tetragonal CdBiO2Br [P4mm, no. 99], (113) facet
functional: ML-r2SCAN+rVV10
γ_surf: 0.69 J m⁻²

glassy Hf16S13Se60Te11
functional: ML-r2SCAN+rVV10
remark: a learned potential made the glass
elastic modulus (E): 22.7 GPa

Si(110) covered by MoB, with segregated H
functional: ML-DFT-r2SCAN
specific interface energy γi: 1.41 J m⁻²

GaN(10-10) covered by Ti2Pd3
functional: ML-DFT-r2SCAN
specific interface energy γi: 0.36 J m⁻²

Nb4AlC3(0001) grown on Ca2Si(001)
functional: ML-r2SCAN+rVV10
remark: this method failed a lab check
interface separation energy: 2.21 J m⁻²

CrTiTaO6 [Pc], Ta migration by the vacancy mechanism, charge: 3, path: the easiest
functional: ML-HSE06 on a learned potential's paths
E_mig: 3.18 eV

Pd(001) on top of C40-type TaSi2(10−11)
functional: ML-r2SCAN+rVV10
remark: this method failed a lab check
work of interfacial separation per unit area: 4.53 J m⁻²

a-ZrO2/LaTi interface
functional: ML-DFT-r2SCAN
remark: a learned potential made the glass
unrelaxed Wad: 3.83 J m⁻²